Approximate values from a learned model for materials that may not exist:

## Zn2Cr6Ga5Pd24 (P4/mmm, No. 123)
ML-r2SCAN results
estimated band gap: 0.00 eV